Surrogate-model predictions

[estimated HSE06] monoclinic HfO2 [P21/c], B replacing a Hf atom next to a Cu atom at an interstitial site: binding energy (positive if they attract) (B_Hf(-1) + Cu_i(-1) → B_Hf–Cu_i(-2)) = 1.98 eV
[ML-predicted HSE06] α-Al2O3, Fe on Al's site next to interstitial H: defect-pair binding energy for Fe_Al(+1) + H_i(+1) → Fe_Al–H_i(+2) = -0.21 eV
[estimated HSE06] 4H-SiC, Sn-on-Si substitution adjacent to a single Te atom replacing Si (remark: shallow levels aren't counted): distance of the +2/+1 level below the conduction band = 0.86 eV
[ML-predicted HSE06] bixbyite In2O3, Ag on the In sublattice and Zr on the In sublattice on neighbouring sites: pair binding energy at total charge +1 = 0.22 eV
[ML-HSE06] wurtzite GaN [P63mc], one C atom in place of a host Ga atom in the first coordination shell of the Ga-on-N substitution: binding energy with pair and constituents neutral = 4.06 eV
[ML-predicted HSE06] Hf0.5Zr0.5O2 in hafnia's polar orthorhombic form, with Hf and Zr in alternate (001) planes, Se on O's site next to Y on Hf's site: binding energy of the +7 complex = 1.39 eV
[ML-predicted HSE06] monoclinic ZrO2, Y_Zr substitution paired with interstitial Cr (remark: shallow levels aren't counted): -1/-2 charge-state transition energy above the VBM = 4.97 eV
[ML-HSE06] SrTiO3 [I4/mcm], I migration by the interstitial mechanism, tetragonal, charge +1: migration energy = 1.46 eV